A fitted model's guesses for known or invented materials:

crystal	symmetry	method	result
orthorhombic Ni2FeS3 (nickel iron sulfide)	#44	ML-DFT (r2SCAN)	plasma frequency 2.2 eV
tetragonal La2F4Sn3Ga	#115	ML-DFT (r2SCAN)	plasma frequency 4.0 eV
monoclinic LiMn3Cl8 (lithium manganese chloride)	#12	ML-r²SCAN+U+rVV10	plasma frequency 1.0 eV
tetragonal V10PdPt4S (vanadium palladium platinum sulfide)	#123	ML-DFT (r2SCAN)	plasma frequency 2.5 eV
orthorhombic Ba2Ca3PaCu2 intermetallic	#47	ML-DFT (r2SCAN)	plasma frequency 1.9 eV
orthorhombic Th4MgAl3B16 (thorium magnesium aluminum boride)	#25	ML-DFT (r2SCAN)	intraband plasma energy at the r2SCAN level 4.0 eV
monoclinic YTiFeSi2 (yttrium titanium iron silicide)	#12	ML-DFT (r2SCAN)	plasma frequency 1.6 eV
trigonal Sc6Mn15Ga11Sn2 intermetallic	#162	ML-DFT (r2SCAN)	plasma frequency 1.7 eV
hexagonal MgNi5Ge3 (magnesium nickel germanide)	#193	ML-DFT (r2SCAN)	plasma frequency 3.9 eV
triclinic Sn18H8N4Se2Te2	#2	ML-r²SCAN+rVV10	plasma frequency 2.0 eV
trigonal NiTi9Ta2Sb6O3	#156	ML-DFT (r2SCAN)	plasma frequency 1.9 eV
orthorhombic Tc3C2 (technetium carbide)	#63	ML-DFT (r2SCAN)	plasma frequency 4.1 eV
trigonal Pd4Ni2Zn2BeZr3	#164	ML-DFT (r2SCAN)	plasma frequency 3.8 eV
cubic Sc3CBi	#221	ML-DFT (r2SCAN)	plasma frequency 3.9 eV
tetragonal Ba2Pd3InMn4 intermetallic	#115	ML-DFT (r2SCAN)	plasma frequency 2.5 eV
monoclinic Rb2Ag3WF12 (rubidium silver tungsten fluoride)	#12	ML-r²SCAN+U	plasma frequency 0.6 eV
Al2IrPb	I41/a	ML-DFT (r2SCAN)	plasma frequency 3.4 eV
Sc5Mg4Au	P4/mmm	ML-DFT (r2SCAN)	plasma frequency 3.3 eV
tetragonal CrRhPd2 intermetallic	#119	ML-DFT (r2SCAN)	plasma frequency 4.3 eV
rhombohedral Zr2Pd2Pt intermetallic	#166	ML-DFT (r2SCAN)	plasma frequency 4.1 eV
rhombohedral Sr3Pt8In intermetallic	#160	ML-DFT (r2SCAN)	plasma frequency 3.7 eV
orthorhombic PdPt2B (palladium platinum boride)	#74	ML-DFT (r2SCAN)	plasma frequency 5.2 eV
cubic Y2RhPt intermetallic	#225	ML-DFT (r2SCAN)	plasma frequency 6.2 eV
tetragonal Co2Ga2In intermetallic	#136	ML-DFT (r2SCAN)	plasma frequency 2.6 eV
ScVNi4	Pbam	ML-DFT (r2SCAN)	plasma frequency 2.6 eV
hexagonal Hf2SnP (hafnium tin phosphide)	#194	ML-DFT (r2SCAN)	intraband plasma energy at the r2SCAN level 4.4 eV
Mo2CoGe2	I4/mmm	ML-DFT (r2SCAN)	plasma frequency 3.3 eV
Yb2CuSi6	C2/m	ML-DFT (r2SCAN)	plasma frequency 2.5 eV
Pd5AgS	P-43m	ML-DFT (r2SCAN)	plasma frequency 3.3 eV
MgTaAgRh	I4/mmm	ML-DFT (r2SCAN)	plasma frequency 4.6 eV
Cs6CrP4	P63mc	ML-r²SCAN+rVV10	plasma frequency 0.6 eV
tetragonal Au2CoFeSc2Mg2C2	#123	ML-DFT (r2SCAN)	plasma frequency 3.3 eV